Estimates only: a machine-learned model predicted what each named method would give, and no value below is a calculation or measurement. Some random noise has been added.

Method: ML-HSE06; property: sequential binding energy (energy with which the preformed neutral cluster holds one further neutral interstitial); structure: the defect in diamond cubic silicon (Fd3̄m, no. 227) made by adding the N_i defect to a vacancy decorated with four Zn on adjacent substitutional sites; value: 1.9 eV.
If ML-HSE06 is used for a titanium–ruthenium defect pair (Ti_Si–Ru_i) in diamond cubic Si, the resulting binding energy (energy released on pairing) for neutral defects is 1.2 eV.
The ML-HSE06 value of the complex binding energy (> 0 is attractive) for neutral pair from neutral constituents for the Be_Si-Nb_Si complex in diamond cubic Si (Fd-3m) is 2.08 eV.
The stepwise interstitial binding energy for the defect in diamond cubic Si made by adding a single Ru interstitial to a monovacancy with four C substituted in its first shell (remark: all defects neutral), according to ML-HSE06, is 1.6 eV.
Applied to the complex formed by a missing silicon atom and a sulfur atom occupying a silicon lattice site in zinc-blende SiGe (modeled as an ordered alloy), ML-HSE06 gives the binding energy E_b for neutral defects (positive if bound) as 1.9 eV.
Note that the ML-HSE06 binding energy (positive if they attract) (between neutral defects) for a Hf substitutional on Si adjacent to a vacancy on the Ge sublattice in zinc blende Si₀.₅Ge₀.₅ (long-range-ordered alloy) is 2.7 eV.
The ML-HSE06 functional places the interstitial-to-cluster binding energy for an interstitial Zr atom held at the Te4V complex in elemental silicon (remark: all defects neutral) at 0.32 eV.
Estimated sequential binding energy (energy with which the preformed neutral cluster holds one further neutral interstitial) for diamond cubic Si containing the Cr_i defect attached to the TeV cluster (ML-HSE06): 2.74 eV.
Note that the ML-HSE06 total association energy (energy released when the vacancy and all dopants come together, all species neutral) for the SZn2V complex in diamond cubic Si (Fd-3m) is 6.1 eV.
This section concerns an iron–sulfur defect pair (Fe(i)–S(i)) in diamond cubic silicon, whose binding energy E_b for neutral pair from neutral constituents (positive = bound) in ML-HSE06 is about 1.1 eV.
Density functional theory with ML-HSE06 puts the binding energy (neutral pair from neutral constituents, > 0 is attractive) for a vacancy of Si next to interstitial Ti in diamond cubic Si (Fd-3m) at 2.9 eV.
Our ML-HSE06 estimate of the binding energy (positive if they attract) (between neutral defects) for the (Nbᵢ + Vac_Si) complex in silicon is about 2.94 eV.
The predicted E_b (neutral pair from neutral constituents, positive if bound) for a substitutional oxygen impurity at the silicon site complexed with the zirconium interstitial in zinc-blende Si0.5Ge0.5 (long-range-ordered alloy), using ML-HSE06, is 3.2 eV.
The value we adopt for the ML-HSE06 total cluster binding energy of a single BiSeV defect in α-Ge (remark: all defects neutral) is 3.98 eV.
Next is the Pd_i defect trapped by a vacancy whose nearest neighbours include three P in α-germanium, where ML-HSE06 puts the capture energy (drop in energy on adding one neutral interstitial to the neutral cluster) at 3.39 eV.
